Estimated by a model fitted to DFT

monoclinic HfO2 in P21/c, F on O's site next to Mo on Hf's site by ML-HSE06 => binding energy (positive if they attract) (F_O(+1) + Mo_Hf(-1) → F_O–Mo_Hf(0)) 0.37 eV
4H-SiC, K–N defect pair (K_i–N_C) by ML-HSE06 => binding energy (positive if they attract) (N_C(+1) + K_i(+1) → N_C–K_i(+2)) -0.48 eV